A fitted model's guesses for materials that may not exist (not first-principles results).

Calculations on the β-In<sub>0.5</sub>Ga<sub>1.5</sub>O<sub>3</sub>/β-Al<sub>0.5</sub>In<sub>0.5</sub>GaO<sub>3</sub> heterojunction on β-Al<sub>0.5</sub>In<sub>0.5</sub>GaO<sub>3</sub>(−201) with an ML model of a dielectric-dependent hybrid + SOC (remark: this method failed a lab check) yield a ΔE<sub>v</sub> (β-In<sub>0.5</sub>Ga<sub>1.5</sub>O<sub>3</sub> relative to β-Al<sub>0.5</sub>In<sub>0.5</sub>GaO<sub>3</sub>) of -0.08 eV.
Calculations on the β-Al<sub>1.25</sub>Ga<sub>0.75</sub>O<sub>3</sub>/β-Al<sub>1.25</sub>In<sub>0.5</sub>Ga<sub>0.25</sub>O<sub>3</sub> heterojunction on β-Ga<sub>2</sub>O<sub>3</sub>(001) with an ML model of a dielectric-dependent hybrid + SOC (remark: this method failed a lab check) yield a ΔE<sub>v</sub> (β-Al<sub>1.25</sub>Ga<sub>0.75</sub>O<sub>3</sub> relative to β-Al<sub>1.25</sub>In<sub>0.5</sub>Ga<sub>0.25</sub>O<sub>3</sub>) of -0.12 eV.
Calculations on KTaO3/BaSnO3 on CaZrO3(001) with an ML model of a dielectric-dependent hybrid + SOC (remark: this method failed a lab check) yield a ΔE<sub>v</sub> (KTaO<sub>3</sub> relative to BaSnO<sub>3</sub>) of 0.41 eV.
With an ML model of a dielectric-dependent hybrid + SOC, we obtain for Sr0.5Pb0.5TiO3/SrTiO3 on BiInO3(001) (remark: this method failed a lab check) a ΔE<sub>v</sub> (Sr<sub>0.5</sub>Pb<sub>0.5</sub>TiO<sub>3</sub> relative to SrTiO<sub>3</sub>) of 0.50 eV.
Calculations on the strontium zirconate/La<sub>0.5</sub>Y<sub>0.5</sub>LuO<sub>3</sub> heterojunction on LaInO<sub>3</sub>(001) with an ML model of a dielectric-dependent hybrid + SOC (remark: this method failed a lab check) yield a ΔE<sub>v</sub> (SrZrO<sub>3</sub> relative to La<sub>0.5</sub>Y<sub>0.5</sub>LuO<sub>3</sub>) of -0.95 eV.
With an ML model of a dielectric-dependent hybrid + SOC, we obtain for the β-Al<sub>0.75</sub>Ga<sub>1.25</sub>O<sub>3</sub>/β-Al<sub>1.25</sub>In<sub>0.25</sub>Ga<sub>0.5</sub>O<sub>3</sub> heterojunction on β-Al<sub>0.25</sub>In<sub>0.25</sub>Ga<sub>1.5</sub>O<sub>3</sub>(001) (remark: this method failed a lab check) a ΔE<sub>v</sub> (β-Al<sub>0.75</sub>Ga<sub>1.25</sub>O<sub>3</sub> relative to β-Al<sub>1.25</sub>In<sub>0.25</sub>Ga<sub>0.5</sub>O<sub>3</sub>) of 0.18 eV.
With an ML model of a dielectric-dependent hybrid + SOC, we obtain for the junction between SrTi0.75Sn0.25O3 and KNb0.25Ta0.75O3 (substrate: BiAl0.25Sc0.75O3(001)) (remark: this method failed a lab check) a ΔE<sub>v</sub> (SrSn<sub>0.25</sub>Ti<sub>0.75</sub>O<sub>3</sub> relative to KTa<sub>0.75</sub>Nb<sub>0.25</sub>O<sub>3</sub>) of 0.12 eV.
With an ML model of a dielectric-dependent hybrid + SOC, we obtain for the potassium niobate/bismuth scandate heterojunction on LaInO<sub>3</sub>(001) (remark: this method failed a lab check) a ΔE<sub>v</sub> (KNbO<sub>3</sub> relative to BiScO<sub>3</sub>) of -0.29 eV.
With an ML model of a dielectric-dependent hybrid + SOC, we obtain for CaSnO3/La0.5Y0.5ScO3 on PrScO3(001) (remark: this method failed a lab check) a ΔE<sub>v</sub> (CaSnO<sub>3</sub> relative to La<sub>0.5</sub>Y<sub>0.5</sub>ScO<sub>3</sub>) of -0.81 eV.
With an ML model of a dielectric-dependent hybrid + SOC, we obtain for the BaHf<sub>0.25</sub>Ti<sub>0.75</sub>O<sub>3</sub>/La<sub>0.5</sub>Bi<sub>0.5</sub>ScO<sub>3</sub> heterojunction on K<sub>0.5</sub>Ag<sub>0.5</sub>TaO<sub>3</sub>(001) (remark: this method failed a lab check) a ΔE<sub>v</sub> (BaHf<sub>0.25</sub>Ti<sub>0.75</sub>O<sub>3</sub> relative to La<sub>0.5</sub>Bi<sub>0.5</sub>ScO<sub>3</sub>) of -0.97 eV.
With an ML model of a dielectric-dependent hybrid + SOC, we obtain for the potassium tantalate/lanthanum aluminate heterojunction on NaSbO<sub>3</sub>(001) (remark: this method failed a lab check) a ΔE<sub>v</sub> (KTaO<sub>3</sub> relative to LaAlO<sub>3</sub>) of -0.19 eV.
Calculations on the β-Al<sub>1.5</sub>Ga<sub>0.5</sub>O<sub>3</sub>/β-AlIn<sub>0.25</sub>Ga<sub>0.75</sub>O<sub>3</sub> heterojunction on β-Ga<sub>2</sub>O<sub>3</sub>(001) with an ML model of a dielectric-dependent hybrid + SOC (remark: this method failed a lab check) yield a ΔE<sub>v</sub> (β-Al<sub>1.5</sub>Ga<sub>0.5</sub>O<sub>3</sub> relative to β-AlIn<sub>0.25</sub>Ga<sub>0.75</sub>O<sub>3</sub>) of -0.14 eV.
With an ML model of a dielectric-dependent hybrid + SOC, we obtain for the barium zirconate/Sr<sub>0.5</sub>Pb<sub>0.5</sub>TiO<sub>3</sub> heterojunction on Ba<sub>0.5</sub>Ca<sub>0.5</sub>TiO<sub>3</sub>(001) (remark: this method failed a lab check) a ΔE<sub>v</sub> (BaZrO<sub>3</sub> relative to Sr<sub>0.5</sub>Pb<sub>0.5</sub>TiO<sub>3</sub>) of -1.40 eV.
With an ML model of a dielectric-dependent hybrid + SOC, we obtain for the SrZr<sub>0.5</sub>Ti<sub>0.5</sub>O<sub>3</sub>/potassium tantalate heterojunction on BaSn<sub>0.25</sub>Ti<sub>0.75</sub>O<sub>3</sub>(001) (remark: this method failed a lab check) a ΔE<sub>v</sub> (SrZr<sub>0.5</sub>Ti<sub>0.5</sub>O<sub>3</sub> relative to KTaO<sub>3</sub>) of -0.10 eV.
Calculations on the AgTa<sub>0.25</sub>Nb<sub>0.75</sub>O<sub>3</sub>/BiGaO<sub>3</sub> heterojunction on Sr<sub>0.5</sub>Pb<sub>0.5</sub>Zr<sub>0.25</sub>Ti<sub>0.75</sub>O<sub>3</sub>(001) with an ML model of a dielectric-dependent hybrid + SOC (remark: this method failed a lab check) yield a ΔE<sub>v</sub> (AgTa<sub>0.25</sub>Nb<sub>0.75</sub>O<sub>3</sub> relative to BiGaO<sub>3</sub>) of -0.14 eV.
Calculations on the SrZr<sub>0.25</sub>Ge<sub>0.75</sub>O<sub>3</sub>/lanthanum scandate heterojunction on SrTiO<sub>3</sub>(001) with an ML model of a dielectric-dependent hybrid + SOC (remark: this method failed a lab check) yield a ΔE<sub>v</sub> (SrZr<sub>0.25</sub>Ge<sub>0.75</sub>O<sub>3</sub> relative to LaScO<sub>3</sub>) of -0.17 eV.